Properties predicted by machine learning for known or invented materials (not first-principles results)

Within ML-DFT (r2SCAN), Au₃GaSn in P2₁/m is found to have a L* (CIELAB colour) of 88.2.